* trigonal HfTa2Ge4 [P-3m1]: ML-r2SCAN predicted band gap 0.00 eV
* non-crystalline Si22.3La11.5Ta3.3O48.4N14.5: ML-r2SCAN (remark: a learned potential made the glass) predicted gap with tail states 3.23 eV
* film of WIr3 on 3C-SiC(110): ML-r2SCAN with HSE06 band edges (remark: this method failed a lab check) electron barrier 0.74 eV
* PbHfO3/BaTiO3 interface, pseudomorphic on PbZr0.75Sn0.25O3(001): an ML model of a dielectric-dependent hybrid+SOC (remark: this method failed a lab check) hole barrier from the first layer into the second 0.42 eV
* CaAl12Sb10Se13 [P-3m1]: ML-r2SCAN+rVV10 bulk modulus 28.0 GPa
* tetragonal Cu2NiO3 [I41/amd]: ML-r2SCAN predicted band gap 0.51 eV
* Y4Ge3S12 [R3c]: ML-HSE06 predicted band gap 3.04 eV
* monoclinic Ta3MoS8 [Pm]: ML-r2SCAN formation energy -1.14 eV/atom